Neural-network predictions for known or invented materials (not calculations)

Q: What does ML-r2SCAN+rVV10 with HSE06 band edges give for Cu2CdSnS4(001) [I-42m]/ZnSnF6(01-12) [R-3]?
A: The valence-band edge of Cu2CdSnS4 above that of ZnSnF6 is 5.7 eV.

Q: What does ML-r2SCAN on a learned potential's paths give for vacancy-mediated Bi self-diffusion in tetragonal VBiO4 in I4_1/a (ion charge: 3, path: the easiest)?
A: The migration barrier Em is 2.6 eV.

Task: estimate the ML-DFT-r2SCAN result for monoclinic PtPdSc2Sb2 in Pm.
Answer: average electron effective mass 0.9 m0

Task: estimate the ML-DFT-r2SCAN result for monoclinic MoZnCaO5 in P2_1/c.
Answer: mh 5 m0